Throughout this document, values are a machine-learned model's estimates of what the named functional would produce, not calculations or measurements. Some random noise has been added.

When the Co (0001)/WSi2 (001) (molybdenum disilicide structure) interface with 8.1 fluorine atoms per square nanometre (remark: not checked against measurements) is treated with ML-DFT-r2SCAN, the relaxed interfacial work of separation is about 1.60 J m-2.
Method: ML-r2SCAN+rVV10; property: relaxed adhesion energy (work per area to split the interface, minimized over which surface keeps the impurity); structure: Cu (001) on N-terminated TaN (10-12) (tungsten carbide structure) with 1.4e15 carbon atoms per square centimetre trapped beneath the film (remark: this method has passed no lab check, and failed one on pairs that react); value: about 1.8 J m-2.
Note on W (110) bonded to TaN-terminated Ta2N (10-11) (ε-Fe2N structure) with carbon at 9.9 atoms per nm² in between (remark: not checked against measurements): work of separation (relaxed, with the impurity staying on whichever surface gives the lower energy) with ML-DFT-r2SCAN is 2.7 J m-2.
The ML-r2SCAN+rVV10 interfacial work of separation (both surfaces relaxed, impurity retained by the one that binds it more strongly) for Au (111) on NiSi2 (110) (fluorite structure) with hydrogen at a dose of 1.3e15 cm^-2 where the two meet (remark: this method has passed no lab check, and failed one on pairs that react) is 0.5 J m-2.
Using ML-DFT-r2SCAN, we find that the impurity-modified work of separation for the W (110)/ThO2 (111) (fluorite structure) junction incorporating an amount of magnesium equivalent to 1/2 ML (remark: not checked against measurements) is about 1.1 J m-2.
This section concerns the Na (110)/SrF2 (111) (fluorite structure) boundary decorated with 9.7e14 atoms/cm² of phosphorus (remark: not checked against measurements), whose work of separation in ML-DFT-r2SCAN is 0.37 J m-2.
